Estimates for ideal, clean interfaces

P213 CoSi(100) on P4/nmm BiOI(001) was studied in surrogate r2SCAN+rVV10 (remark: this method failed a lab check: work of separation), where its ideal work of separation equals 0.45 J/m^2.